Surrogate-model predictions

Crystal, Symmetry, Case, Method, Remark, Result
monoclinic HfO2, P21/c, As occupying one O site and the Cd-on-Hf substitution on neighbouring sites, ML-HSE06, -, binding energy evaluated at mid-gap 0.43 eV
silicon, -, Si at an interstitial site next to an interstitial Li atom, ML-predicted HSE06, -, complex binding energy with E_F at the valence band's top -0.4 eV
4H-SiC, P63mc, Ba on the Si site next to a H_i interstitial, ML-HSE06, shallow levels aren't counted, transition level above valence band (+1/0) 0.94 eV
2H-MoS2, -, Sc_Mo-Co_i complex, ML-HSE06, shallow levels aren't counted, "0/-1 level, VBM-referenced 0.22 eV"
germanium, -, 1NN complex of interstitial O with the N_i defect, ML-predicted HSE06, shallow levels aren't counted, thermodynamic charge transition level (0/-1) from the valence band 0.62 eV
"Hf0.5Zr0.5O2 in hafnia's polar orthorhombic form, with Hf and Zr in alternate (001) planes", -, P occupying one O site in the first coordination shell of Be substituting for Zr, ML-HSE06, shallow levels aren't counted, thermodynamic charge transition level (+1/-1) from the valence band 3.24 eV
hexagonal GaN, -, N_i interstitial beside a Cl interstitial, surrogate HSE06, -, binding energy with the Fermi level at the valence band's top 0.01 eV
α-Al2O3, -, missing oxygen atom beside substitutional iron on the aluminum sublattice, ML-HSE06, -, binding energy (attraction positive) for Fe_Al(+1) + v_O(+2) → Fe_Al–v_O(+3) -0.53 eV
cubic diamond (C), -, H at an interstitial site as a nearest neighbour of a single Li interstitial, surrogate HSE06, shallow levels aren't counted, "+2/+1 level, VBM-referenced 0.16 eV"
zinc-blende GaAs, F-43m, complex of zinc in place of one gallium atom and a gallium interstitial, ML-predicted HSE06, shallow levels aren't counted, transition level above valence band (+2/0) 0.85 eV
wurtzite AlN, -, nearest-neighbor pair of germanium replacing an aluminum atom and arsenic in place of one aluminum atom, ML-predicted HSE06, -, association energy for As_Al(0) + Ge_Al(+1) → As_Al–Ge_Al(+1) 0.15 eV
MgO, Fm-3m, Zr_Mg-Cu_i pair, surrogate HSE06, shallow levels aren't counted, +4/+3 charge-state transition energy above the VBM 1.6 eV